Machine-learning estimates for known or invented materials

Task: estimate the ML-r²SCAN result for Mg4IrGe (Cmc21).
Answer: E_form -0.3 eV per atom

Task: estimate the ML-r²SCAN result for LaMg2ScO5 (Cmcm, orthorhombic).
Answer: E_form -3.4 eV per atom

Q: What does ML-r2SCAN+rVV10 give for Cs4OBr2 (Pbam)?
A: The electron effective mass m* is 0.4 m_e.

Q: What does ML-r2SCAN+rVV10 give for amorphous Si0.49Y0.2Mg0.18Al0.13O0.97N0.46 (remark: a learned potential made the glass)?
A: The formation energy E_f is -2.6 eV per atom.

Q: What does ML-r²SCAN give for the (001) surface of Sr3BiP (Pnma)?
A: The ionization potential is 2.8 eV.

Task: estimate the ML-r2SCAN+rVV10 result for the TiGeTe bilayer (remark: this method failed a lab check).
Answer: W_sep 0.46 J m-2

Q: What does ML-r2SCAN+rVV10 with HSE06 band edges give for the C2/c BiO2 (100)/R-3m TlBiTe2 (0001) interface?
A: The valence band offset E_v(BiO2) − E_v(TlBiTe2) is -2.1 eV.

Q: What does ML-r2SCAN+rVV10 with HSE06 band edges give for the P31c Si3N4 (10-10)/P2_12_12_1 Ag2GeO3 (001) interface?
A: The valence band offset E_v(Si3N4) − E_v(Ag2GeO3) is -0.2 eV.

Q: What does ML-r2SCAN+rVV10 with HSE06 band edges give for the Zr (0001)/α-In2Se3 monolayer (octahedral In down) contact (remark: this method failed a lab check)?
A: The n-SBH is 0.4 eV.

Q: What does ML-r²SCAN give for the (110) surface of Zr12ZnAsRuN (F-43m)?
A: The E_surf is 1.8 J m-2.

Task: estimate the ML-r2SCAN+rVV10 result for SrY2Te4 (100) (P2/m, monoclinic).
Answer: ionization potential 4.5 eV

Q: What does ML-r2SCAN+rVV10 give for a Na (110)/B-type pentoxide-type Nb2O5 (111) stack (remark: this method failed a lab check)?
A: The ideal work of separation is 1.2 J m-2.

Task: estimate the ML-r2SCAN+U result for Li2Cu3Sb10O25 (P21/m).
Answer: predicted E_gap 0.0 eV

Q: What does ML-r²SCAN give for Ca2SrInAsSe3 (Pmmm, orthorhombic)?
A: The G is 31 GPa.

Q: What does ML-r²SCAN give for Zr3Zn3N (100) (Fd-3m, cubic)?
A: The E_surf is 2.0 J m-2.

Q: What does ML-r2SCAN+rVV10 give for I4/mmm In (001)/P2_1/c MoO2 (010) (remark: this method failed a lab check)?
A: The ideal work of separation is 0.9 J m-2.